Output of a DFT surrogate for real and hypothetical materials.

Calculations on the (0001) facet of trigonal LiYO2 [P-3m1] with ML-r2SCAN meta-GGA yield an IP of 4.84 eV.

With ML-r2SCAN meta-GGA, we obtain for Na2FeGeS4 [I-4] a formation energy from the elements of -0.88 eV atom⁻¹.